ML-r2SCAN predicts that Cs2PtH6 (Fm-3m) has a zero point energy of 142 meV/atom.